Machine-learning estimates, not calculations

When TlBr(100) on top of AgAlSe$_2$(101) is calculated with estimated r2SCAN+rVV10, the W$_{sep}$ is 0.39 J/m2.
We ran estimated r2SCAN+rVV10 on Mo$_2$GaC(0001) on top of Pd$_7$Se$_2$(001) and found that its W$_{sep}$ is 3.9 J/m2.
We ran estimated r2SCAN+rVV10 on AlGaAs$_2$(112) [zincblende (110)] on top of MgBr$_2$(0001) and found that its W$_{sep}$ is 0.17 J/m2.
When ZrNi$_3$(10-10) on top of NiB(111) is calculated with estimated r2SCAN+rVV10, the W$_{sep}$ is 4.14 J/m2.
We ran estimated r2SCAN+rVV10 on TiAl(001) on top of AgAlSe$_2$(110) (remark: this method failed a lab check: work of separation) and found that its W$_{sep}$ is 2.75 J/m2.
We ran estimated r2SCAN+rVV10 on Fm-3m TiC(100) on P-43m Cu3NbS4(110) (remark: this method failed a lab check: work of separation) and found that its W$_{sep}$ is 0.9 J/m2.
We ran estimated r2SCAN+rVV10 on ScPd$_3$(110) on top of PbTe(110) (remark: this method failed a lab check: work of separation) and found that its W$_{sep}$ is 1.88 J/m2.
When Ru(0001) on top of InPO$_4$(001) is calculated with estimated r2SCAN+rVV10 (remark: this method failed a lab check: work of separation), the W$_{sep}$ is 1.66 J/m2.
When P4/mbm RbAlF4(001) on Pnma TaVO5(101) is calculated with estimated r2SCAN+rVV10, the W$_{sep}$ is 0.24 J/m2.
When MoSi$_2$(001) on top of TaGe$_2$(0001) is calculated with estimated r2SCAN+rVV10, the W$_{sep}$ is 2.79 J/m2.
When RuAl(100) on top of Ti$_5$Te$_4$(100) is calculated with estimated r2SCAN+rVV10, the W$_{sep}$ is 3.25 J/m2.
We ran estimated r2SCAN+rVV10 on P-31m Ta2N(10-10) on P4/mbm Hf3Si2(110) and found that its W$_{sep}$ is 4.2 J/m2.
When Cmcm CaSO4(100) on R-3m Ge4As2Te7(0001) is calculated with estimated r2SCAN+rVV10, the W$_{sep}$ is 0.24 J/m2.
When I-42d CuInSe2(101) on P-3m1 TiS2(0001) is calculated with estimated r2SCAN+rVV10, the W$_{sep}$ is 0.34 J/m2.
When tetragonal MoO$_2$(101) on top of HoHg(110) is calculated with estimated r2SCAN+rVV10, the W$_{sep}$ is 2.97 J/m2.
We ran estimated r2SCAN+rVV10 on AuSn(10-11) on top of TiB(210) and found that its W$_{sep}$ is 2.63 J/m2.
When Ir(001) on top of SrVO$_3$(110) is calculated with estimated r2SCAN+rVV10 (remark: this method has passed no lab check, and failed one on pairs that react), the W$_{sep}$ is 1.79 J/m2.
When V$_3$B$_4$(110) on top of LiRhO$_2$(10-14) is calculated with estimated r2SCAN+rVV10 (remark: this method failed a lab check: work of separation), the W$_{sep}$ is 3.72 J/m2.
When Cmcm Pd3Te2(021) on Fm-3m CaF2(111) is calculated with estimated r2SCAN+rVV10 (remark: this method failed a lab check: work of separation), the W$_{sep}$ is 0.39 J/m2.
When Ta(111) on top of La$_2$BiO$_2$(103) is calculated with estimated r2SCAN+rVV10, the W$_{sep}$ is 2.14 J/m2.
When P63/mmc Ti(0001) on Pm-3m YB6(110) is calculated with estimated r2SCAN+rVV10, the W$_{sep}$ is 4.6 J/m2.
We ran estimated r2SCAN+rVV10 on Pm-3m LaCd(100) on P-3m1 MgAl2C2(10-11) (remark: this method failed a lab check: work of separation) and found that its W$_{sep}$ is 1.66 J/m2.
When TmIn$_3$(100) on top of IrSi(011) is calculated with estimated r2SCAN+rVV10, the W$_{sep}$ is 2.59 J/m2.
When La$_{10}$Si$_8$O$_3$(10-10) on top of tetragonal MoO$_2$(100) is calculated with estimated r2SCAN+rVV10, the W$_{sep}$ is 1.84 J/m2.